Learned estimates of DFT results for known or invented materials (not calculations).

ML-r2SCAN+rVV10 run on glassy Ta₀.₅₈Al₀.₃₃Hf₀.₀₉O₂.₁₂ (remark: a learned potential made the glass) finished: density = 6.70 g/cm³
ML-r2SCAN+rVV10 run on glassy Ta₀.₅₆Mg₀.₂₂Hf₀.₁₇Zr₀.₀₅O₂.₀₆ (remark: a learned potential made the glass) finished: density = 7.41 g/cm³
ML-r2SCAN+rVV10 run on glassy Te₀.₇₇Pb₀.₁₃Ga₀.₁O₁.₈₂ (remark: a learned potential made the glass) finished: density = 5.90 g/cm³
ML-r2SCAN run on melt-quenched amorphous Fe₀.₅₈Nb₀.₂₃Ni₀.₁Si₀.₀₉ (remark: a learned potential made the glass) finished: density = 7.83 g/cm³
ML-r2SCAN+rVV10 run on amorphous Al51Ti31B10P8 oxide (remark: a learned potential made the glass) finished: density = 3.21 g/cm³
ML-r2SCAN+rVV10 run on amorphous Ge36As16Nb48 (remark: a learned potential made the glass) finished: density = 7.33 g/cm³
ML-r2SCAN run on amorphous Fe55Co32B13 (remark: a learned potential made the glass) finished: density = 7.84 g/cm³
ML-r2SCAN+rVV10 run on glassy Ge₀.₅₂Se₀.₄₈ (remark: a learned potential made the glass) finished: density = 4.80 g/cm³
ML-r2SCAN+rVV10 run on glassy Ta₀.₅₁Ti₀.₁₈Ge₀.₁₈Zr₀.₁₃O₂.₂₅ (remark: a learned potential made the glass) finished: density = 6.18 g/cm³
ML-r2SCAN run on amorphous Co38Fe33Zr15Ta14 (remark: a learned potential made the glass) finished: density = 9.57 g/cm³
ML-r2SCAN+rVV10 run on amorphous Si69Cu19Zr12 oxide (remark: a learned potential made the glass) finished: density = 2.92 g/cm³
ML-r2SCAN+rVV10 run on glassy Te₀.₆₉Co₀.₃₁ (remark: a learned potential made the glass) finished: density = 6.15 g/cm³
ML-r2SCAN+rVV10 run on amorphous Si43Te57 (remark: a learned potential made the glass) finished: density = 4.18 g/cm³
ML-r2SCAN+rVV10 run on glassy In₀.₄₅Sn₀.₂Zn₀.₂W₀.₁₅O₁.₇₂ (remark: a learned potential made the glass) finished: density = 6.73 g/cm³
ML-r2SCAN+rVV10 run on amorphous Ti61Ta17Sn14Zn8 oxide (remark: a learned potential made the glass) finished: density = 5.32 g/cm³
ML-r2SCAN run on melt-quenched amorphous Fe₀.₅₁Hf₀.₁₈Si₀.₁₈Ta₀.₁₃ (remark: a learned potential made the glass) finished: density = 10.43 g/cm³
ML-r2SCAN+rVV10 run on amorphous In48Sn41Ga11 oxide (remark: a learned potential made the glass) finished: density = 6.63 g/cm³
ML-r2SCAN+rVV10 run on amorphous Hf61N31Al8 oxide (remark: a learned potential made the glass) finished: density = 7.45 g/cm³
ML-r2SCAN+rVV10 run on glassy Al₀.₆₂B₀.₂₈Ba₀.₁O₁.₄₅ (remark: a learned potential made the glass) finished: density = 3.12 g/cm³
ML-r2SCAN+rVV10 run on glassy Zn₀.₃₇Al₀.₃₄Ga₀.₂₉O₁.₃₂ (remark: a learned potential made the glass) finished: density = 4.51 g/cm³
ML-r2SCAN+rVV10 run on amorphous Ga17W17Sr43Se23 (remark: a learned potential made the glass) finished: density = 5.23 g/cm³
ML-r2SCAN+rVV10 run on glassy Te₀.₇₂Ge₀.₂₁Ti₀.₀₇ (remark: a learned potential made the glass) finished: density = 5.35 g/cm³
ML-r2SCAN run on melt-quenched amorphous Co-In (20 at.% In, balance Co) (remark: a learned potential made the glass) finished: density = 8.76 g/cm³
ML-r2SCAN+rVV10 run on glassy Si₀.₈₄Al₀.₁₆O₁.₉₂ (remark: a learned potential made the glass) finished: density = 2.28 g/cm³